formula, functional, remark, hole barrier [eV]
V₃Ir–ZnS(001) interface, ML-r2SCAN with HSE06 band edges, this method failed a lab check, 2.2
In–diamond(110) interface, ML-r2SCAN with HSE06 band edges, this method failed a lab check, 1.2
Ta2Si on InGaAs2(001), ML-r2SCAN with HSE06 band edges, this method failed a lab check, 0.5
YCu₅–Si(001) interface, ML-r2SCAN with HSE06 band edges, this method failed a lab check, 0.9